# Machine-learning estimates

When the ZnSTe (Te fraction 0.0625)/ZnSSe (Se fraction 0.4375) interface, strained to AlP0.6875Sb0.3125 (001) is calculated with ML-HSE06 + SOC (remark: this method failed a lab check), the electron barrier from the first layer into the second is 0.03 eV. When RbYS2(10-14) (R-3m)/V2Se9(110) (C2/c) is calculated with ML-r2SCAN+rVV10 (remark: this method failed a lab check), the work of separation is 0.41 J/m². When the Cu2LaZn2 (001) surface [P2_1/c, #14] is calculated with ML-r2SCAN meta-GGA, the work function is 3.61 eV. We ran ML-r2SCAN+rVV10 on Cl10K4OOs2 [I4/mmm, #139] (remark: without LO-TO splitting) and found that its highest zone-center phonon frequency is 920 cm-1. When Ag2Sc3Sn4 [P-3m1, #164] is calculated with ML-r2SCAN meta-GGA, the estimated band gap is 0.00 eV. We ran ML-HSE06 hybrid DFT on the AsLiMnO4 (010) surface [Cmcm, #63] (from the bulk band edges) and found that its ionization energy is 7.93 eV. When Amm2 BaTiO3(100) on P-6m2 NbN(10-10) is calculated with ML-r2SCAN+rVV10 (remark: this method failed a lab check), the work of separation is 1.45 J/m². When amorphous zirconium boron oxynitride (Zr0.85B0.15O1.306N0.412) is calculated with ML-r2SCAN meta-GGA (remark: a learned potential made the glass), the static dielectric constant is 24.2. When BH2NO [P2_12_12_1, #19] is calculated with ML-r2SCAN meta-GGA, the electronic permittivity is 2.85. We ran ML-r2SCAN+rVV10 with HSE06 band edges on LaAlO3(10−14) (rhombohedral perovskite type) with an Al3Sc(111) overlayer and found that its electron barrier is 1.11 eV. When the Nb5Sb4 (103) surface [Pnma, #62] is calculated with ML-DFT (PBEsol), the work function is 4.44 eV. When the CaInPt (11-2) surface [C2/m, #12] is calculated with ML-r2SCAN meta-GGA, the work function is 3.54 eV. We ran ML-r2SCAN+rVV10 on Ca8N2Si [Immm, #71] and found that its bulk modulus is 36.7 GPa. We ran ML-DD-RSH-CAM on a missing sulfur atom in PtS8Ti3 [R-3m, #166] (remark: further charges may be stable) and found that its transition level above valence band (+1/0) is 0.64 eV. When MgS(100) (Fm-3m)/SrGeO3(10-1) (C2/c) is calculated with ML-r2SCAN+rVV10 (remark: this method failed a lab check), the work of separation is 0.63 J/m². We ran ML-r2SCAN meta-GGA on NSc3Sn [Cmmm, #65] and found that its formation energy is -1.25 eV/atom.